Estimates, from a fitted model

Each compound, then its ML-estimated volume per atom V₀ [Å³]
Zn3Hg14Te17 | 32.6
Zr6CuSi3I12Cl6 | 31.3
FeH10Hf2N2FO2 | 8.61
Sc5Rh3 | 18.96
MgPGaO5 | 12.18
TbCu0.8Ag0.2Sb2 | 22.9
Sb3C9Se2O9 | 18.23
Sr3BPS3 | 24.8